Learned estimates of DFT results (not simulated directly).

| Compound | Symmetry | Method | Remark | κ_L,min [W/m·K] |
|---|---|---|---|---|
| Co2MnSb | P4/mmm | ML-DFT-r2SCAN | probably metallic, and in good metals electrons carry most of the heat | 1.16 |
| Sc4MgCu3 | R-3m | ML-DFT-r2SCAN | probably metallic, and in good metals electrons carry most of the heat | 0.88 |
| Tl3Si2AgMo2O10 | P-3m1 | ML-DFT-r2SCAN | - | 0.712 |
| AgPtMn2 | P21/m | ML-DFT-r2SCAN | probably metallic, and in good metals electrons carry most of the heat | 0.756 |
| ordered Sr0.25Ca0.75Se | P-3m1 | ML-r2SCAN+rVV10 | - | 0.668 |
| NiAu2F8 | P21/m | ML-DFT-r2SCAN | - | 0.592 |
| Tb2Pd4InGe3 | P-4m2 | ML-DFT-r2SCAN | probably metallic, and in good metals electrons carry most of the heat | 0.626 |
| NaY7Co4Si2Ag2As4 | R-3m | ML-DFT-r2SCAN | probably metallic, and in good metals electrons carry most of the heat | 0.784 |
| Ni2Al2Sn | Cmm2 | ML-DFT-r2SCAN | probably metallic, and in good metals electrons carry most of the heat | 1.12 |
| Ca2Au8Ga | P4/mmm | ML-DFT-r2SCAN | probably metallic, and in good metals electrons carry most of the heat | 0.415 |
| Li2PbO3 | Cmc21 | ML-DFT-r2SCAN | - | 0.93 |
| Sr8La2Zn3Ag3 | C2/m | ML-DFT-r2SCAN | probably metallic, and in good metals electrons carry most of the heat | 0.310 |
| Hf2Ni3Au | R-3m | ML-DFT-r2SCAN | probably metallic, and in good metals electrons carry most of the heat | 0.87 |
| ZrTe4Mn5 | P4/mmm | ML-DFT-r2SCAN | probably metallic, and in good metals electrons carry most of the heat | 0.482 |
| Ti3Cu2N5F2 | P3121 | ML-DFT-r2SCAN | probably metallic, and in good metals electrons carry most of the heat | 1.73 |
| C6H6BrCuNO4 | P21/c | ML-r2SCAN+rVV10 | - | 0.84 |
| MgRuN | Pnma | ML-DFT-r2SCAN | probably metallic, and in good metals electrons carry most of the heat | 1.51 |
| CaPd2Si2 | P4/nmm | ML-DFT-r2SCAN | probably metallic, and in good metals electrons carry most of the heat | 0.84 |
| TiPd5In4 | P4/mmm | ML-DFT-r2SCAN | probably metallic, and in good metals electrons carry most of the heat | 0.694 |
| Ti4ZnSnN2 | P-6m2 | ML-DFT-r2SCAN | probably metallic, and in good metals electrons carry most of the heat | 1.43 |
| VNbO4 | P2/c | ML-r2SCAN+U | - | 1.76 |
| Hf3S | Cmcm | ML-DFT-r2SCAN | probably metallic, and in good metals electrons carry most of the heat | 0.703 |
| Ni2FeCrO4 | P-3m1 | ML-r2SCAN+U | - | 1.74 |
| Cu3Mn3V2TeO14 | P-1 | ML-DFT-r2SCAN | - | 1.25 |
| CsRb2Tb3S2O4 | R-3m | ML-DFT-r2SCAN | - | 0.659 |
| Ba2Ca6AlAg16 | P4/mmm | ML-DFT-r2SCAN | probably metallic, and in good metals electrons carry most of the heat | 0.452 |
| MgTa3P8Pd4 | R-3m | ML-DFT-r2SCAN | probably metallic, and in good metals electrons carry most of the heat | 0.95 |
| BaNd2Sn2O7 | I4/mmm | ML-r2SCAN+U | - | 1.03 |
| Zr2VS9 | P-62m | ML-r2SCAN+rVV10 | - | 0.660 |
| Ba10Y3MgNi2Pd3 | P1 | ML-DFT-r2SCAN | probably metallic, and in good metals electrons carry most of the heat | 0.241 |
| Cr2OsB2 | P4/mbm | ML-DFT-r2SCAN | probably metallic, and in good metals electrons carry most of the heat | 1.90 |
| Y3Mg6Zn2Cu3Rh4 | P2 | ML-DFT-r2SCAN | probably metallic, and in good metals electrons carry most of the heat | 0.766 |